crystal & symmetry & system & functional & remark & result \\
\hline
WSrS$_4$ & I4$_1$/a & Sr vacancy migration, ion charge: 2, path: the easiest & ML-HSE06 on a learned potential's paths & - & migration barrier 1.25 eV \\
junction between β-In$_{0.5}$Al$_{0.5}$GaO$_3$ and β-AlGaO$_3$ on a (001) β-Al$_{0.25}$In$_{0.25}$Ga$_{1.5}$O$_3$ substrate & - & - & an ML model of a dielectric-dependent hybrid + spin-orbit coupling & this method failed a lab check & hole barrier from the first layer into the second 0.29 eV \\
NbAs(103) (I4$_1$md) on top of ZrSe$_2$(0001) (P-3m1) & - & - & ML-r²SCAN+rVV10 with HSE06 band edges & this method failed a lab check & electron barrier 0.20 eV \\
AlTi$_5$La$_6$CaTe$_{10}$ & Pm & - & ML-DFT-r2SCAN & - & predicted band gap 0.00 eV \\
Cr$_2$NiSrO$_8$ & R-3 & - & ML-DFT-HSE06 & - & predicted band gap 3.60 eV \\
Al$_{32}$O$_{47}$ & P6$_3$ & - & ML-DFT-r2SCAN & - & shear modulus 138 GPa \\
Ho$_9$B$_{28}$Te$_4$Mo$_7$Pb & I4/m & - & ML-r²SCAN, quasi-harmonic to first order & - & mean linear thermal expansion at 300 K by r2SCAN 6.8 10⁻⁶/K \\
junction between β-AlGa$_{0.5}$In$_{0.5}$O$_3$ and β-In$_{0.5}$Al$_{1.5}$O$_3$ on a (001) β-Ga$_2$O$_3$ substrate & - & - & an ML model of a dielectric-dependent hybrid + spin-orbit coupling & this method failed a lab check & electron barrier from the first layer into the second 0.69 eV \\
Ca3MgO4 & I41/amd & - & ML-DFT-HSE06 & - & predicted band gap 5.50 eV \\
Au$_2$V$_3$Cu$_3$ & Pmm2 & - & ML-DFT-r2SCAN & - & plasma frequency 2.59 eV \\
LaNiCl & P-3m1 & - & ML-DFT-HSE06 & - & predicted band gap 0.24 eV \\
Pr4Be3O9 & P21/c & - & ML-r²SCAN0 & - & static dielectric constant 17.1 \\